SrNaPoF (space group P4/nmm); ML-r²SCAN+rVV10; predicted direct band gap: 2.15 eV
KFe5Si2O12 (space group I-4m2); ML-r²SCAN+U; predicted direct band gap: 2.34 eV
Ba4BC2Sb (space group R-3m); ML-HSE06; predicted direct band gap: 1.02 eV
GeO (space group Pbcm); ML-HSE06; predicted direct band gap: 3.30 eV
Zn4GaAlSb2Se4 (space group C222); ML-r²SCAN; predicted direct band gap: 1.03 eV
Mg3Co2Cl10 (space group R-3m); ML-r²SCAN+U+rVV10; predicted direct band gap: 3.38 eV
LiMgGaTe3 (space group Cc); ML-r²SCAN; predicted direct band gap: 2.03 eV
SnGe3Se4 (space group Pmn2_1); ML-r²SCAN+rVV10; predicted direct band gap: 1.11 eV
YCeLi2Cl8 (space group P-1); ML-HSE06; predicted direct band gap: 4.24 eV
Ag2SiS3 (space group Cmc2_1); ML-HSE06+D3; predicted direct band gap: 2.78 eV
Cs4BeAl3Ti3O12(AsO4) (space group P1); ML-r²SCAN; predicted direct band gap: 4.56 eV
Cs3KSb2O2F10 (space group Cmcm); ML-r²SCAN; predicted direct band gap: 4.34 eV
Ca7TeBr12 (space group R-3); ML-r²SCAN+rVV10; predicted direct band gap: 4.33 eV
Rb3YSc2Se6 (space group C2/m); ML-r²SCAN+rVV10; predicted direct band gap: 2.50 eV
UVCl6 (space group C2/m); ML-HSE06; predicted direct band gap: 2.15 eV
UFe2O6 (space group P-1); ML-r²SCAN+U; predicted direct band gap: 1.67 eV